Estimates, from a fitted model

Each compound, then its ML-estimated static dielectric constant
InCl₃: 6.4
Ca₄EuAl₃O₁₀: 13.3
H₀.₄₆V₀.₉Mn₀.₁O₂: 11.8
Eu5RuBr6O4: 9.7
Fe₀.₃₅Cr₁.₆₅O₃: 15.1
YbTiNbO₆ (Pbcn): 26.8
Sr₇GeB₃BrO₁₃: 10.5
BrAlSe₂: 7.2
PbCl₀.₈I₁.₂: 27.0
ClBr: 4.03
Ti0.25Zr0.235Sc0.015Hf0.25Sn0.25S2: 40.4
CoGeBO₅ (P2₁/c): 7.6
V₀.₃₉Co₁.₆₁O₃: 11.5
Na4CrSbO6: 9.7
Ba3As6N8O6: 10.7
Ba₂LaS₆V: 19.3